# Values estimated by a neural network for known or invented materials

ML-r2SCAN gives Ca2Ni4Sn2Ge (space group P4/m, tetragonal) an optical absorption per unit volume of a small spherical particle in water between 700 and 1350 nm of 6.43 μm²/μm³. ML-r2SCAN gives PrPdEu (space group P63/mmc, hexagonal) an optical absorption per unit volume of a small spherical particle in water between 700 and 1350 nm of 6.12 μm²/μm³. ML-r2SCAN predicts that Zn9In8Ni9Pt3Rh3 (space group Pmc21, orthorhombic) has an optical absorption per unit volume of a small spherical particle in water between 700 and 1350 nm of 5.26 μm²/μm³. ML-r2SCAN gives Ca5Au2Si (space group I4/mcm) an optical absorption per unit volume of a small spherical particle in water between 700 and 1350 nm of 7.48 μm²/μm³. ML-r2SCAN+rVV10 gives K4Ba3Te10 (space group I4/mmm, tetragonal) an optical absorption per unit volume of a small spherical particle in water between 700 and 1350 nm of 8.26 μm²/μm³. ML-r2SCAN predicts that Ru2GeC (space group R3m, rhombohedral) has an optical absorption per unit volume of a small spherical particle in water between 700 and 1350 nm of 4.50 μm²/μm³. ML-r2SCAN predicts that Sr2Pd4In2Al (space group I4/mmm, tetragonal) has an optical absorption per unit volume of a small spherical particle in water between 700 and 1350 nm of 4.84 μm²/μm³. ML-r2SCAN+rVV10 gives Nd9Ho3Al4O6 (space group Pm-3m, cubic) an optical absorption per unit volume of a small spherical particle in water between 700 and 1350 nm of 4.60 μm²/μm³. ML-r2SCAN predicts that ZnCd6GeAu (space group P-6m2, hexagonal) has an optical absorption per unit volume of a small spherical particle in water between 700 and 1350 nm of 2.53 μm²/μm³. ML-r2SCAN gives Pd3Cu7 (space group C2/m, monoclinic) an optical absorption per unit volume of a small spherical particle in water between 700 and 1350 nm of 4.55 μm²/μm³. ML-r2SCAN predicts that Mg2Pd5Al (space group Pbam, orthorhombic) has an optical absorption per unit volume of a small spherical particle in water between 700 and 1350 nm of 3.86 μm²/μm³. ML-r2SCAN+rVV10 gives Ac4La2Ti3Se12 (space group Cm, monoclinic) an optical absorption per unit volume of a small spherical particle in water between 700 and 1350 nm of 4.08 μm²/μm³. ML-r2SCAN predicts that Sr2Y5Al3 (space group Ibam) has an optical absorption per unit volume of a small spherical particle in water between 700 and 1350 nm of 5.92 μm²/μm³. ML-r2SCAN predicts that Mg2ZrCo (space group P4mm) has an optical absorption per unit volume of a small spherical particle in water between 700 and 1350 nm of 5.79 μm²/μm³. ML-r2SCAN gives RePt2 (space group P63/mmc) an optical absorption per unit volume of a small spherical particle in water between 700 and 1350 nm of 2.97 μm²/μm³. ML-r2SCAN predicts that Hf3NiIr2ZnSi2 (space group P-3c1, trigonal) has an optical absorption per unit volume of a small spherical particle in water between 700 and 1350 nm of 4.67 μm²/μm³. ML-r2SCAN gives Lu3Zn4In3Sn3Ir2 (space group Pmm2, orthorhombic) an optical absorption per unit volume of a small spherical particle in water between 700 and 1350 nm of 4.39 μm²/μm³. ML-r2SCAN predicts that LiAu2Tl (space group Cmcm, orthorhombic) has an optical absorption per unit volume of a small spherical particle in water between 700 and 1350 nm of 2.96 μm²/μm³. ML-r2SCAN predicts that Sc3AgRh12 (space group P4/mmm, tetragonal) has an optical absorption per unit volume of a small spherical particle in water between 700 and 1350 nm of 2.53 μm²/μm³. ML-r2SCAN predicts that ScZnInGa4 (space group P4/mmm, tetragonal) has an optical absorption per unit volume of a small spherical particle in water between 700 and 1350 nm of 2.43 μm²/μm³. ML-r2SCAN gives Ru4Os5 (space group I4/mmm, tetragonal) an optical absorption per unit volume of a small spherical particle in water between 700 and 1350 nm of 2.46 μm²/μm³. ML-r2SCAN predicts that Hf3Ni2PdZn3 (space group P-62m, hexagonal) has an optical absorption per unit volume of a small spherical particle in water between 700 and 1350 nm of 6.50 μm²/μm³. ML-r2SCAN gives NbCo4Cu (space group F-43m) an optical absorption per unit volume of a small spherical particle in water between 700 and 1350 nm of 3.81 μm²/μm³. ML-r2SCAN gives Mg2Cu3Zn (space group R-3m) an optical absorption per unit volume of a small spherical particle in water between 700 and 1350 nm of 2.38 μm²/μm³. ML-r2SCAN predicts that LaIr4Ge6 (space group I-42m, tetragonal) has an optical absorption per unit volume of a small spherical particle in water between 700 and 1350 nm of 4.05 μm²/μm³. ML-r2SCAN gives Ca3InFe (space group Cmcm) an optical absorption per unit volume of a small spherical particle in water between 700 and 1350 nm of 6.43 μm²/μm³. ML-r2SCAN gives Pd3Sc2Se2 (space group R-3m, rhombohedral) an optical absorption per unit volume of a small spherical particle in water between 700 and 1350 nm of 6.50 μm²/μm³. ML-r2SCAN gives Pd2ZnAl (space group P21, monoclinic) an optical absorption per unit volume of a small spherical particle in water between 700 and 1350 nm of 4.91 μm²/μm³. ML-r2SCAN predicts that MgSc4AlC2 (space group P-6m2) has an optical absorption per unit volume of a small spherical particle in water between 700 and 1350 nm of 7.09 μm²/μm³. ML-r2SCAN predicts that SnIn2S3 (space group P-3m1, trigonal) has an optical absorption per unit volume of a small spherical particle in water between 700 and 1350 nm of 9.0 μm²/μm³. ML-r2SCAN gives Cu3Sb (space group Cmcm) an optical absorption per unit volume of a small spherical particle in water between 700 and 1350 nm of 4.25 μm²/μm³. ML-r2SCAN predicts that Sc9In2Ga3Ag5Ir (space group P-3m1) has an optical absorption per unit volume of a small spherical particle in water between 700 and 1350 nm of 6.21 μm²/μm³.